Estimates for ideal, clean interfaces

film of Ba$_{3}$MgNb$_{2}$O$_{9}$(0001) on TlBr(110) by ML-r2SCAN+rVV10 → work of separation (WoS) 0.93 J/m^2
Pm-3m NiAl(110) on P63/m Nb3Se4(10-10) by ML-r2SCAN+rVV10 → work of separation (WoS) 1.42 J/m^2
film of PrHg(110) on SrNb$_{2}$O$_{6}$(010) by ML-r2SCAN+rVV10 (remark: this method failed a lab check: work of separation) → work of separation (WoS) 1.39 J/m^2
film of HfB$_{2}$(0001) on TaN(10-10) [P-6m2] by ML-r2SCAN+rVV10 → work of separation (WoS) 4.31 J/m^2
P4/nmm ZrSiSe(001) on Cmce Ga(100) by ML-r2SCAN+rVV10 → work of separation (WoS) 0.48 J/m^2
film of fcc Co(100) on TaRu(101) by ML-r2SCAN+rVV10 → work of separation (WoS) 4.99 J/m^2
film of TmMg(100) on SmSF(001) by ML-r2SCAN+rVV10 (remark: this method failed a lab check: work of separation) → work of separation (WoS) 2.41 J/m^2
R-3c TeO3(11-20) on I41/amd TaBO4(110) by ML-r2SCAN+rVV10 → work of separation (WoS) 1.6 J/m^2
film of Cu(110) on La$_{2}$Pd$_{2}$O$_{5}$(100) by ML-r2SCAN+rVV10 (remark: this method failed a lab check: work of separation) → work of separation (WoS) 1.29 J/m^2
film of Nb$_{3}$B$_{2}$(100) on NaBr(110) by ML-r2SCAN+rVV10 (remark: this method failed a lab check: work of separation) → work of separation (WoS) 0.97 J/m^2
In(101) on Ni$_{2}$Si(101) by ML-r2SCAN+rVV10 (remark: this method has passed no lab check, and failed one on pairs that react) → interfacial cleavage energy 2.06 J/m^2
film of PbBrF(001) on Ca$_{4}$As$_{2}$O(001) by ML-r2SCAN+rVV10 → work of separation (WoS) 0.28 J/m^2
film of AgTaF$_{6}$(001) on MgSiN$_{2}$(100) by ML-r2SCAN+rVV10 → work of separation (WoS) 1.29 J/m^2
film of TaS$_{2}$(0001) on V(111) by ML-r2SCAN+rVV10 → work of separation (WoS) 3.27 J/m^2
Fm-3m PtSn2(110) on R-3m NaLuS2(0001) by ML-r2SCAN+rVV10 (remark: this method failed a lab check: work of separation) → work of separation (WoS) 0.43 J/m^2
film of Mg$_{3}$NF$_{3}$(100) on OsP$_{2}$(101) by ML-r2SCAN+rVV10 → work of separation (WoS) 1.32 J/m^2